Learned estimates of DFT results (not calculations):

[ML-r²SCAN with HSE06 band edges] PdSn on c-BN(110) (remark: this method failed a lab check): electron barrier height = 2.4 eV
[ML-r²SCAN with HSE06 band edges] ZnSe(001)–WN interface (remark: this method failed a lab check): electron barrier height = 1.2 eV
[ML-r²SCAN with HSE06 band edges] Cd₂SeTe(001)–ScP interface (remark: this method failed a lab check): electron barrier height = 0.1 eV
[ML-r²SCAN with HSE06 band edges] AlGaSb₂(001)–HfRh interface (remark: this method failed a lab check): electron barrier height = 0.4 eV
[ML-r²SCAN with HSE06 band edges] Gd3Si5 on 4H-SiC(000-1) (remark: this method failed a lab check; 4f levels left out): electron barrier height = 2.3 eV
[ML-r²SCAN with HSE06 band edges] diamond(111)–VN interface (remark: this method failed a lab check): electron barrier height = 4.3 eV
[ML-r²SCAN with HSE06 band edges] SiGe(110)–Y₃Si₅ interface (remark: this method failed a lab check): electron barrier height = 0.7 eV
[ML-r²SCAN with HSE06 band edges] GaN(101̄0)–Ir₂P interface (remark: this method failed a lab check): electron barrier height = 0.7 eV
[ML-r²SCAN with HSE06 band edges] 3C-SiC(110)–Zr₂Ag interface (remark: this method failed a lab check): electron barrier height = 0.4 eV
[ML-r²SCAN with HSE06 band edges] Hf5Ga3 on diamond(001) (remark: this method failed a lab check): electron barrier height = 4.0 eV
[ML-r²SCAN with HSE06 band edges] 3C-SiC(110)–VRh₃ interface (remark: this method failed a lab check): electron barrier height = 0.8 eV
[ML-r²SCAN with HSE06 band edges] TiSi on 4H-SiC(000-1) (remark: this method failed a lab check): electron barrier height = 1.2 eV
[ML-r²SCAN with HSE06 band edges] GaN(0001̄)–Sc₂Sb interface (remark: this method failed a lab check): electron barrier height = 0.2 eV
[ML-r²SCAN with HSE06 band edges] Ti5Sn3 on Si(111), with segregated Ti (remark: this method failed a lab check): electron barrier height = 0.3 eV
[ML-r²SCAN with HSE06 band edges] Ga₂AsP(001)–ErBi interface (remark: this method failed a lab check; 4f levels left out): electron barrier height = 0.9 eV
[ML-r²SCAN with HSE06 band edges] AlGaN₂(0001̄)–VIr interface (remark: this method failed a lab check): electron barrier height = 1.5 eV